# Output of a DFT surrogate for known or invented materials

* SO3 in R3, (10-14) surface: ML-r²SCAN+U E_surf 0.07 J m-2
* Hf2Zr2O3(201) surface in C2/m, No. 12: ML-r2SCAN E_surf 1.64 J m-2
* Ta2V3Te8(31-2) surface in C2/m, No. 12: ML-r2SCAN E_surf 0.33 J m-2
* K4Nb9O16(010) surface in Fmm2, No. 42: ML-r2SCAN E_surf 0.37 J m-2
* MgSnAs2(001) surface in I-42d, No. 122: ML-r²SCAN+rVV10 E_surf 0.89 J m-2
* Y6Zn3O(131) surface in Cmc21, No. 36: ML-r2SCAN E_surf 1.12 J m-2
* Sc2RhB6(201) surface in Pbam, No. 55: ML-r2SCAN E_surf 2.35 J m-2
* Ti6CoP2(11-22) surface in P-62m, No. 189: ML-r2SCAN E_surf 2.10 J m-2
* FeGa2SnN4(110) surface in I-42m, No. 121: ML-r2SCAN E_surf 1.53 J m-2
* CaAcTa3Si4O18(100) surface in Pmc21, No. 26: ML-r2SCAN E_surf 1.17 J m-2
* ordered IrTe1.5S0.5(11-20) surface in P63mc, No. 186: ML-r²SCAN+rVV10 E_surf 0.85 J m-2
* ordered Zn0.5Cd0.5Te(111) surface in Pbca, No. 61: ML-r2SCAN E_surf 0.26 J m-2
* La12Y6Co2Ru4S3 in R-3m, (0001) surface: ML-r2SCAN E_surf 0.70 J m-2
* Ba2Zn5In3(001) surface in P-4m2, No. 115: ML-r2SCAN E_surf 0.76 J m-2
* Ti2InO(10-11) surface in P63/mmc, No. 194: ML-r²SCAN+rVV10 E_surf 1.50 J m-2
* Na2Mg2O3(100) surface in P41212, No. 92: ML-r2SCAN E_surf 1.02 J m-2
* ZnAu3(001) surface in Pmmn, No. 59: ML-r2SCAN E_surf 0.82 J m-2
* BAt3(11-23) surface in P63/m, No. 176: ML-r²SCAN+rVV10 E_surf 0.13 J m-2
* Ag2SiS3(021) surface in Cmc21, No. 36: ML-r²SCAN+rVV10 E_surf 0.42 J m-2
* NaLa2AgS4(110) surface in Cmcm, No. 63: ML-r²SCAN+rVV10 E_surf 0.65 J m-2
* Cr3FeB12Pt24(100) surface in Pmm2, No. 25: ML-r2SCAN E_surf 1.71 J m-2
* HfMoN in P-62m, (30-31) surface: ML-r2SCAN E_surf 2.76 J m-2
* ZrSeI in Pmmn, (001) surface: ML-r²SCAN+rVV10 E_surf 0.15 J m-2
* LaCa3Au2(0001) surface in P-62m, No. 189: ML-r2SCAN E_surf 0.64 J m-2
* BaLaAuO3 in Cmcm, (010) surface: ML-r2SCAN E_surf 0.66 J m-2
* FeO(OH) in Pnma, (100) surface: ML-r2SCAN E_surf 0.66 J m-2
* SrInPd2Bi2(100) surface in I-42d, No. 122: ML-r2SCAN E_surf 0.59 J m-2
* CeTe2S(100) surface in Cmcm, No. 63: ML-r²SCAN+rVV10 E_surf 0.31 J m-2
* ordered AgBTe0.25Se1.75(001) surface in P1, No. 1: ML-r2SCAN E_surf 0.25 J m-2
* YAg5Al7(010) surface in Cmm2, No. 35: ML-r2SCAN E_surf 1.08 J m-2
* Ga2SnSe4(011) surface in Cccm, No. 66: ML-r²SCAN+rVV10 E_surf 0.30 J m-2
* POCl2F in Pnma, (210) surface: ML-r²SCAN+rVV10 E_surf 0.10 J m-2